Compound	Symmetry	System	Theory	Remark	Result
1L-Sb2Te3/Pd (110) interface	-	-	ML-r2SCAN+rVV10	-	unrelaxed work of separation W_sep 2.6 J m⁻²
CuAlO2	No. 194	F(O) center, in the growth that favours it most	ML-r2SCAN with HSE06 band edges	further charges may be stable	formation energy ΔEf with the Fermi level at the center of the bandgap 2.5 eV